Estimated by a model fitted to DFT

{"compound": "TaB2(0001) on a BaPdS2(110) substrate", "method": "ML-predicted r2SCAN+rVV10", "remark": "this method failed a lab check: work of separation", "separation work [J/m^2]": 2.77}
{"compound": "Ta2Ni(101) on a SrP(10-10) substrate", "method": "ML-predicted r2SCAN+rVV10", "remark": "this method failed a lab check: work of separation", "separation work [J/m^2]": 2.92}
{"compound": "SrCN2(01-12) on an AgAlO2(10-10) substrate", "method": "ML-predicted r2SCAN+rVV10", "separation work [J/m^2]": 0.78}
{"compound": "ThSe(100) on a FeNi3(111) substrate", "method": "ML-predicted r2SCAN+rVV10", "separation work [J/m^2]": 2.84}
{"compound": "Zr(10-11) on a Ti2AlC(0001) substrate", "method": "ML-predicted r2SCAN+rVV10", "separation work [J/m^2]": 3.75}
{"compound": "Hf(10-10) on a rhombohedral Al2O3(01-12) substrate", "method": "ML-predicted r2SCAN+rVV10", "remark": "this method failed a lab check: work of separation", "separation work [J/m^2]": 2.12}
{"compound": "Pm-3m TiTc(100) on P42/mnm GeO2(100)", "method": "ML-predicted r2SCAN+rVV10", "remark": "this method failed a lab check: work of separation", "separation work [J/m^2]": 3.93}
{"compound": "DyH2(111) on a Ni2B(110) substrate", "method": "ML-predicted r2SCAN+rVV10", "separation work [J/m^2]": 3.05}
{"compound": "TiAl(101) on RuB2(110) (ruthenium diboride structure)", "method": "ML-predicted r2SCAN+rVV10", "remark": "this method has passed no lab check, and failed one on pairs that react", "ideal work of separation (W_sep) [J/m^2]": 4.3}
{"compound": "Fm-3m Ni(100) on I4/mcm W5Si3(110)", "method": "ML-predicted r2SCAN+rVV10", "separation work [J/m^2]": 5.03}
{"compound": "TmIn3(110) on a Ti3SiC2(10-12) substrate", "method": "ML-predicted r2SCAN+rVV10", "separation work [J/m^2]": 2.4}
{"compound": "NiF2(101) on an InPS4(100) substrate", "method": "ML-predicted r2SCAN+rVV10", "separation work [J/m^2]": 0.31}